Estimated by a model fitted to DFT

With ML-HSE06 hybrid DFT, we obtain for As on C's site next to interstitial Mn in 3C-SiC (F-43m) a binding energy (positive if they attract) (As_C(+1) + Mn_i(+2) → As_C–Mn_i(+3)) of -0.87 eV.

With estimated HSE06 hybrid DFT, we obtain for the Sn-Zr pair (Sn_Al–Zr_Al) in corundum (Al2O3) a binding energy (positive if they attract) (between neutral defects) of 2.07 eV.

Calculations on the Ge-N pair (Ge_Ga–N_O) in monoclinic ZnGaInO4 (P2/m) (long-range-ordered alloy) with ML-HSE06 hybrid DFT yield a binding energy (positive if they attract) (Ge_Ga(+1) + N_O(-1) → Ge_Ga–N_O(0)) of 0.74 eV.

With ML-predicted HSE06 hybrid DFT, we obtain for Se on As's site next to interstitial Ni in zinc-blende GaAs (F-43m) a binding energy (positive if they attract) (Fermi level at mid-gap) of 0.04 eV.

Calculations on La on Zr's site next to Ti on Zr's site in HfZrO4 (Pc) (an ordered alloy) with ML-predicted HSE06 hybrid DFT yield a binding energy (positive if they attract) (La_Zr(-1) + Ti_Zr(-2) → La_Zr–Ti_Zr(-3)) of -0.19 eV.

Calculations on the N-Cu pair (N_O–Cu_i) in ferroelectric orthorhombic HfO2 with surrogate HSE06 hybrid DFT yield a binding energy (positive if they attract) (N_O(-1) + Cu_i(+1) → N_O–Cu_i(0)) of 0.73 eV.

With ML-estimated HSE06 hybrid DFT, we obtain for the As-Hf pair (As_Si–Hf_Si) in alpha-quartz SiO2 (P3221) a binding energy (positive if they attract) (As_Si(-1) + Hf_Si(0) → As_Si–Hf_Si(-1)) of 0.81 eV.

Calculations on the Nb-Li pair (Nb_Zr–Li_i) in monoclinic ZrO2 with ML-estimated HSE06 hybrid DFT yield a binding energy (positive if they attract) (Nb_Zr(-1) + Li_i(+1) → Nb_Zr–Li_i(0)) of 0.48 eV.

Calculations on the Bi-Co pair (Bi_Si–Co_i) in Si-I with surrogate HSE06 hybrid DFT yield a binding energy (positive if they attract) (Fermi level at the valence band's top) of -0.42 eV.

With ML-HSE06 hybrid DFT, we obtain for Lu on W's site next to Sn on W's site in 2H-WS2 (P63/mmc) a binding energy (positive if they attract) (between neutral defects) of 0.03 eV.

With surrogate HSE06 hybrid DFT, we obtain for interstitial Cl next to interstitial Na in wurtzite AlN (P63mc) a binding energy (positive if they attract) (Cl_i(0) + Na_i(+1) → Cl_i–Na_i(+1)) of 0.39 eV.

With ML-HSE06 hybrid DFT, we obtain for the C-vacancy pair (C_O–V_In) in c-In2O3 a binding energy (positive if they attract) (C_O(+2) + v_In(0) → C_O–v_In(+2)) of 6.47 eV.

Calculations on the S-Zr pair (S_O–Zr_Ti) in rutile (TiO2) with ML-HSE06 hybrid DFT yield a binding energy (positive if they attract) (S_O(+2) + Zr_Ti(0) → S_O–Zr_Ti(+2)) of -0.15 eV.

Calculations on La on Y's site next to a vacancy of O in cubic Y2O3 (Ia-3) with estimated HSE06 hybrid DFT yield a binding energy (positive if they attract) (La_Y(0) + v_O(0) → La_Y–v_O(0)) of 0.09 eV.

With ML-predicted HSE06 hybrid DFT, we obtain for the Cd-Na pair (Cd_Ga–Na_Ga) in wurtzite GaN a binding energy (positive if they attract) (Cd_Ga(-1) + Na_Ga(-2) → Cd_Ga–Na_Ga(-3)) of -0.98 eV.

With ML-HSE06 hybrid DFT, we obtain for Ca on Mg's site next to Nb on Mg's site in MgO (Fm-3m) a binding energy (positive if they attract) (Ca_Mg(0) + Nb_Mg(0) → Ca_Mg–Nb_Mg(0)) of 0.14 eV.

With ML-HSE06 hybrid DFT, we obtain for Mg on Ge's site next to interstitial C in alpha-quartz GeO2 (P3121) a binding energy (positive if they attract) (Mg_Ge(0) + C_i(+2) → Mg_Ge–C_i(+2)) of 2.47 eV.

With surrogate HSE06 hybrid DFT, we obtain for the Br-Cl pair (Br_O–Cl_i) in hexagonal La2O3 a binding energy (positive if they attract) (Br_O(-1) + Cl_i(-1) → Br_O–Cl_i(-2)) of 0.43 eV.

With estimated HSE06 hybrid DFT, we obtain for the La-O pair (La_Ga–O_i) in CuAu-I ordered In0.5Ga0.5As (P-4m2) (long-range-ordered alloy) a binding energy (positive if they attract) (Fermi level at the valence band's top) of 0.26 eV.

Calculations on the Cl-Y pair (Cl_O–Y_Sn) in tetragonal SnO with estimated HSE06 hybrid DFT yield a binding energy (positive if they attract) (Cl_O(+1) + Y_Sn(+1) → Cl_O–Y_Sn(+2)) of -0.28 eV.

With surrogate HSE06 hybrid DFT, we obtain for O on Si's site next to interstitial Fe in zinc-blende SiGe (F-43m) (an ordered alloy) a binding energy (positive if they attract) (O_Si(0) + Fe_i(0) → O_Si–Fe_i(0)) of 0.98 eV.

With estimated HSE06 hybrid DFT, we obtain for the Sr-H pair (Sr_C–H_i) in cubic C (Fd-3m) a binding energy (positive if they attract) (between neutral defects) of 3.66 eV.

With ML-estimated HSE06 hybrid DFT, we obtain for the As-Mn pair (As_S–Mn_i) in 2H-MoS2 (P63/mmc) a binding energy (positive if they attract) (between neutral defects) of 1.68 eV.

Calculations on the P-O pair (P_N–O_i) in cubic BN with estimated HSE06 hybrid DFT yield a binding energy (positive if they attract) (P_N(+1) + O_i(0) → P_N–O_i(+1)) of 1.5 eV.

Calculations on Al on Si's site next to interstitial Be in β-Si3N4 (P63/m) with ML-estimated HSE06 hybrid DFT yield a binding energy (positive if they attract) (Al_Si(-1) + Be_i(+2) → Al_Si–Be_i(+1)) of 1.71 eV.

With ML-predicted HSE06 hybrid DFT, we obtain for the Ca-Re pair (Ca_B–Re_B) in cubic BAs (F-43m) a binding energy (positive if they attract) (Ca_B(-1) + Re_B(0) → Ca_B–Re_B(-1)) of 0.25 eV.

Calculations on the C-vacancy pair (C_Si–V_Hf) in zircon-type HfSiO4 with ML-predicted HSE06 hybrid DFT yield a binding energy (positive if they attract) (C_Si(0) + v_Hf(-4) → C_Si–v_Hf(-4)) of 0.77 eV.

Calculations on the O-Ni pair (O_F–Ni_i) in cubic CaF2 (Fm-3m) with estimated HSE06 hybrid DFT yield a binding energy (positive if they attract) (between neutral defects) of 2.38 eV.

Calculations on interstitial H next to interstitial Mn in cubic Sc2O3 (Ia-3) with ML-estimated HSE06 hybrid DFT yield a binding energy (positive if they attract) (H_i(+1) + Mn_i(+4) → H_i–Mn_i(+5)) of -0.85 eV.